Machine-learning estimates, not calculations

estimated r2SCAN+rVV10 predicts that Nb2B3(010) covered by IrGe4(0001) has a work of separation of 3.53 J/m^2.
estimated r2SCAN+rVV10 predicts that GaF3(10-14) covered by Sr4P2O(001) has a work of separation of 1.44 J/m^2.
estimated r2SCAN+rVV10 gives LaB6(111) covered by CuAu3(111) a work of separation of 2.04 J/m^2.
estimated r2SCAN+rVV10 predicts that P63/mmc Ti2AlN(0001) on Cmcm KCuO2(010) (remark: this method failed a lab check: work of separation) has a work of separation of 0.52 J/m^2.
estimated r2SCAN+rVV10 gives SrTl(111) covered by LaB6(111) a work of separation of 1.6 J/m^2.
estimated r2SCAN+rVV10 gives AcH2(110) covered by SrMg(110) a work of separation of 1.2 J/m^2.
estimated r2SCAN+rVV10 predicts that LaNbO4(010) covered by SrO(100) has a work of separation of 0.67 J/m^2.
estimated r2SCAN+rVV10 gives V3Sb(100) covered by Mo5Si3(100) a work of separation of 4.44 J/m^2.
estimated r2SCAN+rVV10 predicts that MgBr2(0001) covered by Cu2CdSiSe4(010) has a work of separation of 0.2 J/m^2.
estimated r2SCAN+rVV10 gives TiSi2(010) [Fddd] covered by MgCu2(111) a work of separation of 3.31 J/m^2.
estimated r2SCAN+rVV10 gives YAg(100) covered by Mg(0001) a work of separation of 1.77 J/m^2.
estimated r2SCAN+rVV10 predicts that KCl(001) with a W(110) overlayer (remark: this method failed a lab check: a work of adhesion's change between two substrates) has a work of separation of 0.45 J/m^2.
estimated r2SCAN+rVV10 predicts that Cu2HgSiTe4(110) covered by NdGa2(10-12) (remark: this method failed a lab check: work of separation) has a work of separation of 1.79 J/m^2.
estimated r2SCAN+rVV10 gives Rb2Se(111) covered by WC(11-20) (remark: this method failed a lab check: work of separation) a work of separation of 1.17 J/m^2.
estimated r2SCAN+rVV10 predicts that NaTaO3(010) with a CuAu(101) overlayer (remark: this method failed a lab check: a work of adhesion's change between two substrates) has a work of separation of 0.63 J/m^2.
estimated r2SCAN+rVV10 predicts that Ca2GeO4(100) covered by MgO(100) has a work of separation of 0.63 J/m^2.
estimated r2SCAN+rVV10 gives Fm-3m YH2(110) on Cmcm ScGe(010) a work of separation of 1.77 J/m^2.
estimated r2SCAN+rVV10 gives MgGeN2(100) covered by K2PtCl4(111) a work of separation of 0.71 J/m^2.
estimated r2SCAN+rVV10 gives Y2C3(100) covered by MoC(10-10) a work of separation of 3.01 J/m^2.
estimated r2SCAN+rVV10 predicts that Pt2B(0001) covered by IrO2(100) has a work of separation of 2.42 J/m^2.
estimated r2SCAN+rVV10 predicts that Ti2O(0001) covered by ZrH2(101) has a work of separation of 3.21 J/m^2.
estimated r2SCAN+rVV10 gives Ni3P(110) covered by Sc3InN(100) a work of separation of 3.08 J/m^2.
estimated r2SCAN+rVV10 gives SrZnO2(001) covered by CsF(110) a work of separation of 1.07 J/m^2.
estimated r2SCAN+rVV10 gives TiN(100) covered by Pd3Te2(010) a work of separation of 1.58 J/m^2.